BaGe4S9 (C2), N on S's site, in the growth that favours it most / ML-r²SCAN with HSE06 band edges (remark: further charges may be stable) / energy of formation for net charge +1 with the electron chemical potential at the VBM: 2.70 eV
CaZn3S4 (calcium zinc sulfide) (P-43m), sulfur interstitial, in the growth that favours it most / ML-r²SCAN+rVV10 with HSE06 band edges (remark: further charges may be stable) / energy of formation for net charge +1 with the electron chemical potential at the VBM: 0.47 eV
Mg2ZnSeS2 (Cmc2_1), arsenic substitutional on selenium, in the growth that favours it most / ML-r²SCAN with HSE06 band edges (remark: further charges may be stable) / energy of formation for net charge +1 with the electron chemical potential at the VBM: 0.66 eV
ErMoO4F (P2_1/c), hydrogen interstitial, in the growth that favours it most / ML-r²SCAN with HSE06 band edges (remark: further charges may be stable) / energy of formation for net charge +1 with the electron chemical potential at the VBM: -2.52 eV
In2SnO5 (indium tin oxide) (Cmcm), cobalt substitutional on tin, in the growth that favours it most / ML-r²SCAN with HSE06 band edges (remark: further charges may be stable) / energy of formation for net charge +1 with the electron chemical potential at the VBM: 0.41 eV
Ba3Al3As5 (R-3c), La on Ba's site, in the growth that favours it most / ML-r²SCAN+rVV10 with HSE06 band edges (remark: further charges may be stable) / energy of formation for net charge +1 with the electron chemical potential at the VBM: -0.50 eV
HgIn4As4Se (R3m), vacant indium site, in the growth that favours it most / ML-r²SCAN+rVV10 with HSE06 band edges (remark: further charges may be stable) / energy of formation for net charge +1 with the electron chemical potential at the VBM: 2.26 eV
SrCe2O5 (strontium cerium oxide) (Pnma), oxygen interstitial, in the growth that favours it most / ML-r²SCAN with HSE06 band edges (remark: further charges may be stable) / energy of formation for net charge +1 with the electron chemical potential at the VBM: 0.79 eV
scheelite-type lithium yttrium molybdate (I-4), oxygen interstitial, in the growth that favours it most / ML-r²SCAN with HSE06 band edges (remark: further charges may be stable) / energy of formation for net charge +1 with the electron chemical potential at the VBM: 1.33 eV
orthorhombic cadmium diphosphide, oxygen substitutional on phosphorus, in the growth that favours it most / ML-r²SCAN with HSE06 band edges (remark: further charges may be stable) / energy of formation for net charge +1 with the electron chemical potential at the VBM: 1.25 eV
antifluorite potassium sulfide, potassium interstitial, in the growth that favours it most / ML-r²SCAN with HSE06 band edges (remark: further charges may be stable) / energy of formation for net charge +1 with the electron chemical potential at the VBM: -2.19 eV
K2UO4 (I4/mmm), interstitial K, in the growth that favours it most / ML-r²SCAN with HSE06 band edges (remark: further charges may be stable) / energy of formation for net charge +1 with the electron chemical potential at the VBM: -2.02 eV
CaCuSF (P4/nmm), hydrogen interstitial, in the growth that favours it most / ML-r²SCAN with HSE06 band edges (remark: further charges may be stable) / energy of formation for net charge +1 with the electron chemical potential at the VBM: 1.18 eV
Y2Ti2SiO9 (C2/m), vacant yttrium site, in the growth that favours it most / ML-r²SCAN with HSE06 band edges (remark: further charges may be stable) / energy of formation for net charge +1 with the electron chemical potential at the VBM: 4.02 eV
GaAlF6 (gallium aluminum fluoride) (R-3), chromium substitutional on gallium, in the growth that favours it most / ML-r²SCAN with HSE06 band edges (remark: further charges may be stable) / energy of formation for net charge +1 with the electron chemical potential at the VBM: -3.22 eV
GeSiO4 (P3_121), nitrogen substitutional on oxygen, in the growth that favours it most / ML-r²SCAN with HSE06 band edges (remark: further charges may be stable) / energy of formation for net charge +1 with the electron chemical potential at the VBM: 1.71 eV
Na3VSe3S (P-1), P on Se's site, in the growth that favours it most / ML-r²SCAN+rVV10 with HSE06 band edges (remark: further charges may be stable) / energy of formation for net charge +1 with the electron chemical potential at the VBM: 1.16 eV
GeSi2O6 (C2/c), phosphorus substitutional on germanium, in the growth that favours it most / ML-r²SCAN with HSE06 band edges (remark: further charges may be stable) / energy of formation for net charge +1 with the electron chemical potential at the VBM: -3.27 eV
MgCd4S5 (magnesium cadmium sulfide) (I-4), hydrogen interstitial, in the growth that favours it most / ML-r²SCAN+rVV10 with HSE06 band edges (remark: further charges may be stable) / energy of formation for net charge +1 with the electron chemical potential at the VBM: 0.09 eV
wurtz-stannite Ag2CdSiS4, fluorine substitutional on sulfur, in the growth that favours it most / ML-r²SCAN+rVV10 with HSE06 band edges (remark: further charges may be stable) / energy of formation for net charge +1 with the electron chemical potential at the VBM: 0.10 eV
YCuTeS (P2_1/c), zirconium substitutional on yttrium, in the growth that favours it most / ML-r²SCAN with HSE06 band edges (remark: further charges may be stable) / energy of formation for net charge +1 with the electron chemical potential at the VBM: 0.47 eV
Ba2Ga6O11 (barium gallium oxide) (Pnnm), silicon substitutional on gallium, in the growth that favours it most / ML-r²SCAN with HSE06 band edges (remark: further charges may be stable) / energy of formation for net charge +1 with the electron chemical potential at the VBM: -3.08 eV
BeSnAs2 (beryllium tin arsenide) (I-42d), carbon substitutional on arsenic, in the growth that favours it most / ML-r²SCAN with HSE06 band edges (remark: further charges may be stable) / energy of formation for net charge +1 with the electron chemical potential at the VBM: 3.67 eV
CaSn2F6 (P-1), Si on Sn's site, in the growth that favours it most / ML-r²SCAN+rVV10 with HSE06 band edges (remark: further charges may be stable) / energy of formation for net charge +1 with the electron chemical potential at the VBM: 0.54 eV
Ba2Zr7O16 (R-3), interstitial Li, in the growth that favours it most / ML-r²SCAN with HSE06 band edges (remark: further charges may be stable) / energy of formation for net charge +1 with the electron chemical potential at the VBM: -3.12 eV
CsSb(PO4)2 (P-3), fluorine substitutional on oxygen, in the growth that favours it most / ML-r²SCAN with HSE06 band edges (remark: further charges may be stable) / energy of formation for net charge +1 with the electron chemical potential at the VBM: -2.10 eV
Ra2VN3 (Cmce), La on Ra's site, in the growth that favours it most / ML-r²SCAN with HSE06 band edges (remark: further charges may be stable) / energy of formation for net charge +1 with the electron chemical potential at the VBM: -2.12 eV
LaAl3C3 (lanthanum aluminum carbide) (P6_3/mmc), titanium substitutional on aluminum, in the growth that favours it most / ML-r²SCAN with HSE06 band edges (remark: further charges may be stable) / energy of formation for net charge +1 with the electron chemical potential at the VBM: 0.26 eV
GeS2 (I41/acd), P on S's site, in the growth that favours it most / ML-r²SCAN+rVV10 with HSE06 band edges (remark: further charges may be stable) / energy of formation for net charge +1 with the electron chemical potential at the VBM: 0.61 eV
natrotantite (Na2Ta4O11), carbon substitutional on oxygen, in the growth that favours it most / ML-r²SCAN with HSE06 band edges (remark: further charges may be stable) / energy of formation for net charge +1 with the electron chemical potential at the VBM: 0.91 eV
Ca9CdSn3HgTe14 (Pmn2_1), cobalt substitutional on mercury, in the growth that favours it most / ML-r²SCAN+rVV10 with HSE06 band edges (remark: further charges may be stable) / energy of formation for net charge +1 with the electron chemical potential at the VBM: 0.96 eV
Er3CuSnS7 (P63), interstitial H, in the growth that favours it most / ML-r²SCAN with HSE06 band edges (remark: further charges may be stable) / energy of formation for net charge +1 with the electron chemical potential at the VBM: 0.28 eV